Estimates only: a machine-learned model predicted what each named method would give, and no value below is a calculation or measurement. Some random noise has been added.

Modelling copper(111) bonded to titanium nitride (110) (rock salt structure) with 6.3e14 P atoms per square centimetre in between (remark: not checked against measurements) with surrogate DFT-r2SCAN, one finds that the relaxed adhesion energy (work per area to split the interface, minimized over which surface keeps the impurity) is 2.1 J m⁻².
Density functional theory with surrogate DFT-r2SCAN puts the relaxed separation work (lower of the values for leaving the impurity on the film or on the substrate) for the chromium(110)/disilicon dinitride oxide (110) (sinoite structure) boundary decorated with Cl impurities at 5.9e14 cm⁻² (remark: not checked against measurements) at about 0.03 J m⁻².
In the surrogate DFT-HSE06 description of a Cr–Au defect pair (Cr_i–Au_i) in zinc-blende SiGe (F-43m, cubic, ordered arrangement of the alloy atoms), the binding energy (positive = bound) for neutral defects is about 1.3 eV.
The surrogate r²SCAN+rVV10 prediction for the work of adhesion (energy per area to part the interface into relaxed surfaces, leaving the impurity where the energy is lower) of nickel monoaluminide (110) bonded to vanadium carbide (001) (rock salt structure) with 5.2e14 atoms/cm² of Cl in between (remark: this method has passed no lab check, and failed one on pairs that react) is 0.5 J m⁻².
What does surrogate DFT-r2SCAN give for the work of separation (relaxed separated slabs minus the joined interface, per unit area, with the impurity on its preferred side) of tin(100) on Hf-terminated hafnium diboride (0001) (aluminium diboride structure) with S at a coverage of 0.90 ML trapped beneath the film (remark: not checked against measurements)? 0.28 J m⁻².
